Neural-network predictions for materials that may not exist (not first-principles results):

Calculations on WSi2N4 monolayer in contact with IrO2(110) with ML-r2SCAN+rVV10 with HSE06 band edges (remark: this method failed a lab check) yield an electron barrier of 2.2 eV. With ML-r2SCAN+U, with HSE06's ε∞, we obtain for GeV3O9 (Cc) a static permittivity of 11. Calculations on La2RhS2 (P-3m1) with ML-r2SCAN, quasi-harmonic to first order yield a mean linear thermal expansion at 300 K by r2SCAN of 11 10⁻⁶/K. With ML-DFT (r2SCAN), we obtain for CuGaTeS (I212121) a static permittivity of 12.